Output of a DFT surrogate for known or invented materials (not simulated directly).

## La2AlGaPt3Au3 (P3m1)
ML-DFT (r2SCAN) results
transverse sound speed: 1.53 km/s

## Ca2In2S5 (P-3m1)
ML-DFT (r2SCAN) results
predicted least direct gap: 1.34 eV